Estimates, from a fitted model

For each compound: ML-estimated Debye characteristic temperature [K]; ML-estimated volume per atom [Å³]
Na2Mn3SnAs4 | 225 21.5
BaCd4Co6 | 244 17.51
Gd0.97Zr0.03Ge2Ni2 | 303 16.20
Re7Ni3 | 427 13.51
Mo0.95Fe0.05 | 452 15.35
HfB2Ag2 | 365 13.09
Tb3Mg0.5SiSe5.25S1.75 | 251 23.1
ZrInIr (Pnma) | 251 19.03
Ce0.87Eu0.13S1.925 | 290 22.7
LaN2Cl3 | 217 23.3
Hg0.8Mn0.2Se | 146 27.2
NdAl1.13Ge0.836Si0.044 | 383 21.7
LaNi2P0.26Ge1.74 | 321 17.00
Hf1.8Ni2Sn1.2 | 315 16.74
MnBi2Pt | 144 23.2
CuHgAs0.9Sb0.1Se3 (Cc) | 172 23.9
SmDy3Se6 | 232 25.3
BaPt4Si12 | 341 16.78
Li2Ti2Sb2O | 252 17.06
Ti3Fe2O9 | 609 11.10
Sr2Ta2Nb2OF2 | 280 17.34
CuSi2H6Au2NO2 | 226 12.41
As12Ba0.255Ir4La0.595 | 311 18.85
Al2PdTi | 455 15.36